Source of all values: a machine-learned model estimating the named method's output, not calculations or measurements. Some random noise has been added.

Next is the Ti–Pd complex (Ti(i)–Pd(i)) in beta-gallium oxide (C2/m, monoclinic), where estimated HSE06 hybrid DFT puts the binding energy (positive if they attract) (between neutral defects) at about 0.4 eV.
For the Ta_i defect at the interface of Si (111) with an overlayer of TiB2 (remark: an idealized interface), we find the estimated r2SCAN meta-GGA segregation energy to be about -2.4 eV.
When a layer of NiAl (110) on a substrate of N-terminated Ta2N (-12-11) (ε-Fe2N type) with C impurities at 2.9e14 cm⁻² sandwiched between them (remark: not checked against measurements) is treated with estimated r2SCAN meta-GGA, the interfacial work of separation (both surfaces relaxed, impurity retained by the one that binds it more strongly) is about 2.7 J/m².
For the defect in diamond cubic Si (Fd-3m) made by adding C at an interstitial site to a vacant site bordered by one P in substitutional positions (remark: all defects neutral), the binding energy of the added interstitial at the estimated HSE06 hybrid DFT level of theory is about 5.08 eV.
Within estimated r2SCAN meta-GGA, the minimum segregation energy (interface minus semiconductor interior, at the most favourable site) for YGa2 (relaxed from COD 1523117) on Si (111) with one B atom in an interstitial position at the interface (remark: an idealized interface) comes to -3.2 eV.
